Surrogate-model predictions (not calculations)

Within ML-r2SCAN+U, the (101) surface of Co2HfSnO6 (I4122) (from the bulk band edges) is found to have a valence band maximum below the vacuum level of 5.8 eV.